Neural-network predictions for real and hypothetical materials:

[ML-r²SCAN shifted to the HSE06 gap] monoclinic Mn3SiO8 (C2/m): refractive index nc at 589 nm = 2.7
[ML-r²SCAN shifted to the HSE06 gap] CaMg2Sn3N6 (Amm2): refractive index nc at 589 nm = 2.5
[ML-r²SCAN+rVV10 shifted to the HSE06 gap] hexagonal Na5AgAs2 (P6_3/mmc): refractive index nc at 589 nm = 4.1
[ML-r²SCAN+rVV10 shifted to the HSE06 gap] trigonal Cs3Ag2PuCl9 (P-3m1): refractive index nc at 589 nm = 1.7
[ML-r²SCAN+rVV10 shifted to the HSE06 gap] NaAgCeBr6 (P-31c): refractive index nc at 589 nm = 2.5
[ML-r²SCAN shifted to the HSE06 gap] rhombohedral RbNa7Mg32As24 (R-3m): refractive index nc at 589 nm = 3.2
[ML-r²SCAN+rVV10 shifted to the HSE06 gap] orthorhombic C3H10N2TeCa (Pbcm): refractive index nc at 589 nm = 1.9
[ML-r²SCAN shifted to the HSE06 gap] orthorhombic ZnAu2(TeO4)4 (Fdd2): refractive index nc at 589 nm = 2.2
[ML-r²SCAN+U shifted to the HSE06 gap] orthorhombic vanadium(V) oxide (Pnma): refractive index nc at 589 nm = 2.3
[ML-r²SCAN+rVV10 shifted to the HSE06 gap] rhombohedral K2Zr(LaO3)2 (R-3m): refractive index nc at 589 nm = 1.8
[ML-r²SCAN shifted to the HSE06 gap] orthorhombic PbScS(BS3) (Pnma): refractive index nc at 589 nm = 2.9
[ML-r²SCAN shifted to the HSE06 gap] tetragonal CaBe2Al3CdF17 (I-4): refractive index nc at 589 nm = 1.4
[ML-r²SCAN shifted to the HSE06 gap] orthorhombic RbLiS (Pmn2_1): refractive index nc at 589 nm = 1.9
[ML-r²SCAN+U shifted to the HSE06 gap] monoclinic V6W2O11F10 (P2/c): refractive index nc at 589 nm = 2.3
[ML-r²SCAN+rVV10 shifted to the HSE06 gap] Y2At3 (C2/m): refractive index nc at 589 nm = 3.0
[ML-r²SCAN+rVV10 shifted to the HSE06 gap] triclinic Mg10Tl6ZnSiTe12Se4 (P-1): refractive index nc at 589 nm = 3.1
[ML-r²SCAN shifted to the HSE06 gap] triclinic KRbLi2Tc2F12 (P-1): refractive index nc at 589 nm = 1.5
[ML-r²SCAN+rVV10 shifted to the HSE06 gap] orthorhombic BaLaAuTe3 (Pnma): refractive index nc at 589 nm = 3.5
[ML-r²SCAN shifted to the HSE06 gap] tetragonal iron(III) fluoride (I-4): refractive index nc at 589 nm = 1.6
[ML-r²SCAN+rVV10 shifted to the HSE06 gap] tetragonal C24H20AuCl4P (I-4): refractive index nc at 589 nm = 1.9
[ML-r²SCAN shifted to the HSE06 gap with spin–orbit coupling] orthorhombic Ba2BiYO5 (Cmc2_1): refractive index nc at 589 nm = 2.2
[ML-r²SCAN+rVV10 shifted to the HSE06 gap] FrK8Cd3P5 (Fddd): refractive index nc at 589 nm = 3.2
[ML-r²SCAN+rVV10 shifted to the HSE06 gap] monoclinic K2TlBSe3 (P2_1/m): refractive index nc at 589 nm = 2.4
[ML-r²SCAN shifted to the HSE06 gap] Mg3AlN3 (Cmcm): refractive index nc at 589 nm = 2.4